compound & symmetry & theory & ε(0) \\
\hline
K2BaTiS5 & P2_1 & ML-r2SCAN and HSE06 & 10.4 \\
ZnSiSn3Sb2O12 & Pc & ML-r2SCAN & 15.9 \\